Estimated by a model fitted to DFT

Compound & Space group & Case & Functional & Result \\
\hline
4H-SiC & - & complex of a C vacancy and interstitial Li & surrogate HSE06 & energy released by the reaction v_C(+2) + Li_i(+1) → v_C–Li_i(+3) -0.09 eV \\
baddeleyite-type HfO2 & - & complex of a vacancy on the O site and interstitial Cu & ML-predicted HSE06 & energy gain upon v_O(0) + Cu_i(-1) → v_O–Cu_i(-1) 1.49 eV \\
wurtzite GaN & P63mc & N interstitial beside a Sc_Ga substitution & ML-HSE06 & binding energy for Sc_Ga(0) + N_i(0) → Sc_Ga–N_i(0) 0.52 eV \\
alpha-quartz GeO2 & - & W_Ge substitution paired with an extra, interstitial Mn atom & ML-estimated HSE06 & binding energy (positive if they attract) (W_Ge(+1) + Mn_i(+1) → W_Ge–Mn_i(+2)) 0.01 eV \\
crystalline InGaZnO4, with Ga and Zn ordered in rows & - & Hf on Zn's site next to Sc on In's site & surrogate HSE06 & pair binding energy (Hf_Zn(+2) + Sc_In(0) → Hf_Zn–Sc_In(+2)) 0.14 eV \\
rhombohedral LaAlO3 & - & Sb_La-V_O complex & ML-estimated HSE06 & stabilization energy of the pair in Sb_La(0) + v_O(+2) → Sb_La–v_O(+2) 0.66 eV \\
α-Al2O3 & - & extra, interstitial O atom beside F in place of one O atom & surrogate HSE06 & binding energy (positive if they attract) (F_O(+1) + O_i(+1) → F_O–O_i(+2)) -0.21 eV \\
rutile TiO2 & - & substitutional Y on the Ti site adjacent to one Be atom in an interstitial position & ML-predicted HSE06 & binding energy evaluated at mid-gap 0.09 eV \\
fluorite CaF2 & - & Cl_F-V_F pair & surrogate HSE06 & binding energy for Cl_F(0) + v_F(0) → Cl_F–v_F(0) 0.43 eV \\
wurtzite ZnO & P63mc & complex of Ge substituting for Zn and Si in place of one Zn atom & ML-HSE06 & reaction energy gain for Ge_Zn(0) + Si_Zn(+2) → Ge_Zn–Si_Zn(+2) 0.06 eV \\
HfZrO4 & Pc & F on the O sublattice in the first coordination shell of substitutional Li on the Zr site, an ordered alloy & ML-estimated HSE06 & fixed-charge binding energy for F_O(+1) + Li_Zr(0) → F_O–Li_Zr(+1) 0.67 eV \\
cubic BN & - & Zn on B's site next to a vacancy of B & estimated HSE06 & energy gain upon Zn_B(-1) + v_B(-1) → Zn_B–v_B(-2) 0.16 eV \\
low quartz (SiO2) & - & N at an O site paired with interstitial Cu & ML-HSE06 & binding energy associated with N_O(0) + Cu_i(+1) → N_O–Cu_i(+1) 1.33 eV \\
molybdenite (MoS2) & P63/mmc & nearest-neighbor pair of Ta in place of one Mo atom and Si at a S site & surrogate HSE06 & binding energy for Si_S(0) + Ta_Mo(-1) + 2 h⁺ → Si_S–Ta_Mo(+1) 0.36 eV \\
wurtzite AlN & - & Ga occupying one N site directly beside an extra Al atom between lattice sites & ML-estimated HSE06 & association energy for Ga_N(-1) + Al_i(+2) → Ga_N–Al_i(+1) 3.72 eV \\
monoclinic ZrO2 & - & Fe on Zr's site next to Sr on Zr's site & estimated HSE06 & binding energy of the -2 complex 0.6 eV \\